Surrogate-model predictions

At the ML-estimated r²SCAN+rVV10 level, a cubic Ta₃Al₂C(110)/hexagonal Nb₃Se₄(101̄0) stack shows a work of separation of 2.34 J/m². According to ML-estimated r²SCAN+rVV10, P-6m2 WC(10-10) on P6/mmm NbB2(10-11) has a work of separation of 3.66 J/m². At the ML-estimated r²SCAN+rVV10 level, a cubic ZrB₁₂(111)/tetragonal InGaSb₂(001) [zincblende (100)] stack (remark: this method failed a lab check: work of separation) shows a work of separation of 1.72 J/m². According to ML-estimated r²SCAN+rVV10, a L12 CuAu₃(110)/orthorhombic Sc₂Se₃(001) stack (remark: this method failed a lab check: work of separation) has a work of separation of 1.22 J/m². According to ML-estimated r²SCAN+rVV10, a cubic TaN(100)/TiSi₂(001) [Cmcm] stack has a work of separation of 2.27 J/m². According to ML-estimated r²SCAN+rVV10, an orthorhombic ScSi(001)/trigonal Ni₂In₃(0001) stack has a work of separation of 2.12 J/m². At the ML-estimated r²SCAN+rVV10 level, an α2-Ti₃Al(0001)/hexagonal BaAgSb(0001) stack (remark: this method failed a lab check: work of separation) shows a work of separation of 0.83 J/m². According to ML-estimated r²SCAN+rVV10, a rhombohedral Y₂C(0001)/monoclinic TaSe₃(101̄) stack has a work of separation of 2.43 J/m². According to ML-estimated r²SCAN+rVV10, Pm-3n Mo3Si(110) on Pm-3m KMgH3(110) (remark: this method failed a lab check: work of separation) has a work of separation of 1.83 J/m². At the ML-estimated r²SCAN+rVV10 level, a Pd(111)/β-NaFeO2-structured LiGaO₂(010) stack (remark: this method failed a lab check: a work of adhesion's change between two substrates) shows a work of separation of 1.41 J/m². At the ML-estimated r²SCAN+rVV10 level, Ag(001) on WB(112) (α-MoB structure) (remark: this method has passed no lab check, and failed one on pairs that react) shows a work of separation of 2.3 J/m². According to ML-estimated r²SCAN+rVV10, Pm-3m CoGa(110) on P-3m1 PtTe2(0001) has a work of separation of 1.11 J/m². At the ML-estimated r²SCAN+rVV10 level, a fcc Cu(110)/rhombohedral NaYS₂(101̄4) stack (remark: this method failed a lab check: work of separation) shows a work of separation of 1.08 J/m². According to ML-estimated r²SCAN+rVV10, Pm-3m LaCd(111) on C2/c Ta2O5(100) (remark: this method failed a lab check: work of separation) has a work of separation of 1.73 J/m². According to ML-estimated r²SCAN+rVV10, a cubic Ir(111)/orthorhombic Si₂N₂O(100) stack (remark: this method failed a lab check: work of separation) has a work of separation of 2.61 J/m². At the ML-estimated r²SCAN+rVV10 level, Y(0001) on ZnTiO3(0001) (ilmenite structure) (remark: this method failed a lab check: a work of adhesion's change between two substrates) shows a work of separation of 2.78 J/m².